Ba₀.₀₇Sr₀.₉₃SnO₃ possesses an ML-estimated room-temperature thermal conductivity of 3.71 W/mK.

We note that Sc0.5Yb1.5Si2O7 has an ML-estimated thermal conductivity of 4.77 W/(m K).

Just to confirm, the room-temperature ML-estimated thermal conductivity λ of Zr₂Fe₀.₁₈Ag₀.₅Cu₀.₂₇In is 18 W/(m K).